Calculated results with some random noise added

Compound & Space group & Case & Functional & Remark & Result \\
\hline
monoclinic HfO2 & P21/c & vacancy of O next to interstitial H & approximate HSE06 & - & pairing energy (> 0 is attractive) for V$_\text{O}^{×}$ + H$_\text{i}$′ -> (V$_\text{O}$-H$_\text{i}$)′ 0.98 eV \\
4H-CSi & P6$_{3}$mc & gallium-vacancy pair (Ga$_\text{Si}$–V$_\text{Si}$) & approximate HSE06 & Ga_Si–v_Si(0) can rearrange into a lower defect; Ga_Si–v_Si can rearrange into a lower defect; v_Si can rearrange into a lower defect & pairing energy (> 0 is attractive) for Ga$_\text{Si}^{×}$ + V$_\text{Si}^{×}$ -> (Ga$_\text{Si}$-V$_\text{Si}$)$^{×}$ 0.33 eV \\